Rough figures, taken from calculations and perturbed at random.

Next is Pt migration by the interstitial mechanism in Ga2O3 (C2/m, β-phase, charge 0), where approximate HSE puts the E_mig along [0 1 0] at 1.21 eV.
For the E_mig along [0 1 0] for migration of the Ge interstitial in ordered crystalline InGaZnO4 (4+ charge state) (remark: In r2SCAN a form with the displaced host atom further from the guest, or the host further rearranged, lies up to 0.9 eV below the lowest compact form), the approximate HSE value is about 0.8 eV.
The approximate r²SCAN data give the migration barrier for 3D diffusion for migration of the Ga interstitial in anatase TiO2 (3+ charge state) as about 0.6 eV.
Estimated E_mig along [0 1 0] for migration of the Mo interstitial in θ-Al2O3 (2+ charge state, unpaired electrons: 2) (approximate r²SCAN): about 0.6 eV.
The approximate r²SCAN number for the E_mig along [0 1 0] of Al-vacancy-assisted migration of Al-site Ge in θ-Al2O3 (2- charge state) is about 3.0 eV.
The E_mig along [0 1 0] obtained with approximate r²SCAN for Ru migration by the interstitial mechanism in Al2O3 (C2/m, θ-phase, charge +1, unpaired electrons: 1) is about 0.1 eV.
The migration barrier for 3D diffusion that approximate r²SCAN assigns to Cr migration by the vacancy mechanism in Pt (Fm-3m, fcc, on Pt's site, paired with a vacancy of Pt) (remark: In r2SCAN the guest polarises the host, so that the supercell has 14 Bohr magnetons at the lowest form, and 8 at the saddle) is about 1.12 eV.
